At the ML-DFT-r2SCAN level, a neutral missing Mg atom (V(Mg)) in Al1 C2 Mg3 (P6_3/mmc, #194) (Mg-rich) shows a net magnetic moment change Δμ of -0.01 μB.
At the ML-r2SCAN and r2SCAN+rVV10 level, Ba2 In1 La1 S5 (P-1, #2) shows a highest LO frequency of the IR-active modes of 357 cm-1.
According to ML-DFT-r2SCAN, ScLiEu2 (P4/nmm) has a luminous transmittance of a 10 nm thick film of 40.5 %.
According to ML-r2SCAN+rVV10, La4Sb2Se (I-42d) has a reflectivity at the dip of 24.1 %.